Estimated by a model fitted to DFT

With estimated r2SCAN+rVV10, we obtain for MgPd(110) [Pm-3m] on top of SrSn(111) [Cmcm] an interfacial work of separation of 1.45 J/m2.